Estimates, from a fitted model

Columns: ML-estimated formation enthalpy [eV/atom]; ML-estimated total thermal conductivity [W/(m K)]; ML-estimated atomic volume [Å³]; ML-estimated bulk modulus [GPa]; ML-estimated melting point T_m [K]
Li10GaIN4, -0.71, 2.89, 12.2, 55, 1200
HfTiS₄, -1.6, 4.11, 21, 40.6, 1500
Zn₂MoO₅, -1.9, 2.48, 13.5, 68, 1300
GdPd2, -0.9, 16.8, 18.4, 122, 1700
CaAlSnO₄F, -3.0, 4.11, 12.2, 117, 2000
HfFe, -0.29, 57, 15.7, 163, 2100
Cu₇Sn₂, -0.04, 74, 13.9, 116, 1100
NiP2O6, -2.2, 5.8, 11.4, 81, 1300
SbSF, -1.2, 1.72, 21, 25.7, 710
RbS₂, -0.8, 0.88, 30, 14.1, 660
CdPt, -0.38, 156, 16.6, 154, 1500
Hf₂Zr₃Si₂C₃, -1.0, 25.4, 14.9, 180, 2700
Hg₅S₃, -0.17, 0.63, 24, 26.3, 720
P-1 Li2Si4O9, -3.0, 3.98, 11.8, 63, 1300
Hg₂Sb₆, 0.01, 8.5, 29, 42.2, 550
GaCo₃, -0.17, 31.8, 11.7, 175, 1400
Na₃FeGe₂S₇, -0.9, 1.39, 23, 32.5, 970
Li6O, -0.76, 60, 15.6, 21.6, 640
ClF (chlorine monofluoride), -0.50, 1.77, 20, 7.7, 180
Cs3Y2B3O9, -3.0, 1.87, 16.3, 57, 1500
LaC₈NSe₈, 0.17, 1.62, 23, 13.7, 680
CuF₉GeRh, -2.1, 1.91, 12.6, 28.4, 740
Rb₂Al₃, -0.07, 4.99, 32, 24.5, 830
Sc₄C₃, -0.73, 8.9, 13.7, 131, 2200